According to ML-r2SCAN with HSE06's shift, Ge32As17Se51 glass (remark: a learned potential made the glass; this method failed a lab check) has an estimated band gap energy by the Tauc method of 1.2 eV.
According to ML-r2SCAN with HSE06's shift, Al0.38La0.37Mg0.13Hf0.12O0.827N0.445 glass (remark: a learned potential made the glass; this method failed a lab check) has an estimated band gap energy by the Tauc method of 3.7 eV.
According to ML-r2SCAN with HSE06's shift, amorphous As51Ga8Bi11Se30 (remark: a learned potential made the glass; this method failed a lab check) has an estimated band gap energy by the Tauc method of 1.0 eV.
According to ML-r2SCAN with HSE06's shift, 44.9Ta2O5·27.5ZrO2·27.5HfO2 glass (remark: a learned potential made the glass; this method failed a lab check) has an estimated band gap energy by the Tauc method of 4.8 eV.
At the ML-r2SCAN with HSE06's shift level, amorphous In72W16Zn12 oxide (remark: a learned potential made the glass; this method failed a lab check) shows an estimated band gap energy by the Tauc method of 3.0 eV.
According to ML-r2SCAN with HSE06's shift, amorphous Al48Si45Ca7 oxide (remark: a learned potential made the glass; this method failed a lab check) has an estimated band gap energy by the Tauc method of 6.4 eV.
According to ML-r2SCAN with HSE06's shift, amorphous Zr43W38Al19 oxide (remark: a learned potential made the glass; this method failed a lab check) has an estimated band gap energy by the Tauc method of 4.3 eV.
At the ML-r2SCAN with HSE06's shift level, amorphous Hf92Ag8 oxynitride with 47% N (remark: a learned potential made the glass; this method failed a lab check) shows an estimated band gap energy by the Tauc method of 3.1 eV.